Estimated by a model fitted to DFT

Na occupying one Ge site next to a single F interstitial in alpha-quartz GeO2 was studied in surrogate HSE06 (remark: shallow levels aren't counted), where its -3/-4 ionization level above the VBM equals 4.13 eV.

N at an interstitial site and Hf occupying one Ga site on neighbouring sites in β-Ga2O3 (C2/m) was studied in ML-HSE06 (remark: shallow levels aren't counted), where its ε(+1/0) − E_V equals 2.05 eV.